ML estimates (not first-principles results):

Calculations on a neutral vacancy on the S sublattice (V_S) in spinel Co₂NiS₄ (S-rich) with ML-DFT (r2SCAN) yield a ΔEf of 2.63 eV. Calculations on a (101)-oriented surface of Rh₂SmZn₉ (I4₁/amd) with ML-DFT (r2SCAN) yield a ΔE_ads(COOH) at the r²SCAN level of -1.82 eV. Calculations on the Pb self-interstitial (Pbᵢ) in O₃Pb₂Sr (Immm) (in the growth that favours it most) with ML-r2SCAN with HSE06 band edges (remark: further charges may be stable) yield a ΔHf (EF = E_VBM + Eg/2) of 2.81 eV. Calculations on an O substitutional on P (O_P) in AlK₃P₂ (P-1) with ML-r2SCAN+rVV10 with HSE06 band edges (remark: further charges may be stable) yield an acceptor ionization energy (0/-1) of 1.52 eV. With ML-DFT (r2SCAN), we obtain for a dilute Sb solute in Ge (Fm-3m) a solution energy relative to the elemental solute of 0.76 eV. With ML-DFT (r2SCAN), we obtain for HNaO₈P₂Zr (P2/c) a mh* of 8.4 m_e. With ML-DFT (r2SCAN), we obtain for BeHf₂O₅ (Cmce) an estimated band-gap energy of 5.06 eV. Calculations on a dilute Sb impurity in Pd (Fm-3m) with ML-DFT (r2SCAN) yield a solution energy relative to the elemental solute of -1.73 eV. With ML-DFT (r2SCAN), we obtain for Na₂Se₅ (Pnma) an electronic part of the relative permittivity at the r²SCAN level of 6.39. Calculations on ordered Sr₁.₅Ca₁.₅Al₂Ge₃ (Pca2₁) with ML-hybrid DFT (HSE06) yield an estimated band-gap energy of 0.05 eV. Calculations on Gd₂Ge₂Se₄Sr₃ (R-3m) with ML-r2SCAN+rVV10 yield a G of 34.9 GPa. Calculations on monolayer MoSe2 on VTe2 with ML-r2SCAN+rVV10 with HSE06 band edges (remark: this method failed a lab check) yield an n-type barrier height of 1.03 eV.